Rough figures, taken from calculations and perturbed at random.

For a Σ11(113) grain boundary in iridium with silicon replacing the host atom at the most spacious site, we find the approximate r2SCAN (Ansatz, on a learned potential's structure, mesh ang: 24) segregation energy per defect to be 0.0 eV.
Using approximate r2SCAN meta-GGA, we find that the unrelaxed work of separation for crystalline Ti3NbN4 on amorphous Al2O3 with 4.5 O/nm² between them (remark: a learned potential made the glass) is 3.5 J/m².
Density functional theory with approximate HSE06 hybrid DFT puts the binding energy (positive if they attract) (Fermi level at the conduction band's bottom) for a defect pair of the Cu interstitial and a C dopant on an O site in α-quartz silicon dioxide (remark: the host may rearrange around C_O–Cu_i(-3); C_O–Cu_i(-3) may not be converged; the host may rearrange around Cu_i(-1)) at 0.52 eV.
The entry for Pm-3m K3AuO (110)/R-3c Ba3W2O9 (01-12) records the approximate r2SCAN+rVV10 work of separation as 0.59 J/m².
Property: metastable transition level above valence band (+6/+5); system: a defect pair of a C dopant on an O site and a C dopant on an O site in m-zirconium oxide (remark: C_O–C_O(+6) may not be converged; a level of C_O–C_O may be missing); approximate r2SCAN meta-GGA value: about 1.5 eV.
The transition level above valence band (-1/-3) for a defect pair of an O vacancy defect and a Si dopant on an Y site in cubic yttrium(III) oxide (Ia-3), according to approximate r2SCAN meta-GGA, is 4.34 eV.
Next is F as an interstitial at the interface of In0.25Ga0.75As on GaAs(001) (0.78×10¹⁴ per cm²), where approximate r2SCAN meta-GGA puts the segregation energy (from the interior of In0.25Ga0.75As) at 0.03 eV.
In approximate HSE06 hybrid DFT, the metastable transition level above valence band (0/-1) associated with a defect pair of the H interstitial and a Zr vacancy defect in zircon-type ZrSiO4 (remark: the host may rearrange around v_Zr–H_i(0)) is about 0.8 eV.
Entry for C in place of Ge or Si at the interface of Si0.5Ge0.5 on Si(110) (0.6×10¹⁴ per cm²) (remark: the alloy is an ordered stand-in): approximate r2SCAN meta-GGA shift of the band offsets (Si0.5Ge0.5 less Si) = 0.0 eV.
